Neural-network predictions for real and hypothetical materials (not first-principles results).

[ML-r2SCAN+rVV10 with HSE06 band edges] Fm-3m Al(111)/P-3m1 CaMg2Sb2(10-11) interface (remark: this method failed a lab check): Ec − EF at the interface = 0.76 eV
[ML-r2SCAN+rVV10 with HSE06 band edges] P63/mmc Zr(10-11)/Pnma YCuS2(100) interface, fit 2 (remark: this method failed a lab check): Ec − EF at the interface = 0.59 eV
[ML-r2SCAN+rVV10 with HSE06 band edges] P-3m1 PtSe2(0001)/P63mc CdS(11-20) interface (remark: this method failed a lab check): Ec − EF at the interface = 0.69 eV
[ML-r2SCAN+rVV10 with HSE06 band edges] Pm-3m YZn(110)/Fd-3m Gd2Ti2O7(110) interface (remark: this method failed a lab check; 4f levels left out): Ec − EF at the interface = 0.51 eV